D03 NiFe₃ by ML-PBEsol + spin-orbit coupling => phonon-limited resistivity at 300 K 5 μΩ cm
Zr₄C₃Mo (Cmmm, orthorhombic) by ML-DFT (r2SCAN) => phonon-limited resistivity at 300 K 40 μΩ cm
NbV₅B (P1̄, triclinic) by ML-DFT (r2SCAN) => phonon-limited resistivity at 300 K 60 μΩ cm
YMnGe2 (Pm) by ML-DFT (PBEsol) => phonon-limited resistivity at 300 K 121 μΩ cm
Hf₄ZrC₅ (R3̄m, rhombohedral) by ML-DFT (r2SCAN) => phonon-limited resistivity at 300 K 15 μΩ cm
ThMgAl44Si14 (P4/m) by ML-DFT (r2SCAN) => phonon-limited resistivity at 300 K 15 μΩ cm
Mg₄Ta₈SnPd₃ (Fm3̄m, cubic) by ML-DFT (r2SCAN) => phonon-limited resistivity at 300 K 81 μΩ cm
Ba₅Ti₅Zn₄Ge₂N₂ (Cmcm, orthorhombic) by ML-DFT (PBEsol) => phonon-limited resistivity at 300 K 151 μΩ cm